Surrogate-model predictions

| formula | space group | case | theory | migration barrier [eV] |
|---|---|---|---|---|
| SiO2 | P3221 | Sb migration by the interstitial mechanism, α-quartz, charge +5 | ML-estimated DFT (r2SCAN) | 1.6 |
| Au (gold) | - | diffusion of Au-site Y via Au vacancies | estimated DFT (r2SCAN) | 1.23 |
| rhombohedral yttrium oxyfluoride | - | diffusion of interstitial Si, q = +4 | surrogate DFT (r2SCAN) | 2.28 |
| Ag | Fm-3m | O migration by the vacancy mechanism, fcc, on Ag's site, paired with a vacancy of Ag | ML-predicted DFT (r2SCAN) | 0.47 |
| 4H-silicon carbide | - | diffusion of Si-site Ru via Si vacancies, q = 0 | surrogate hybrid DFT (HSE06) | 5.05 |
| Ga2O3 | C2/m | C migration by the interstitial mechanism, β-phase, charge +2 | estimated hybrid DFT (HSE06) | 1.31 |
| Ir (iridium) | - | diffusion of interstitial He | ML-DFT (r2SCAN) | 0.39 |
| ZnTe | F-43m | S migration by the vacancy mechanism, zinc-blende, on Te's site, paired with a vacancy of Te, charge 0 | estimated DFT (r2SCAN) | 1.93 |
| ZnO (zinc oxide) | - | diffusion of O-site Te via O vacancies, q = 0 | ML-predicted DFT (r2SCAN) | 2.96 |
| GaSb (gallium antimonide) | - | diffusion of Ga-site Ca via Ga vacancies, q = +2 | ML-estimated hybrid DFT (HSE06) | 1.82 |
| MgO (magnesium oxide) | - | diffusion of interstitial B, q = +1 | ML-estimated DFT (r2SCAN) | 1.84 |
| bixbyite indium oxide | - | diffusion of In-site Ni via In vacancies, q = -2 | ML-predicted hybrid DFT (HSE06) | 2.21 |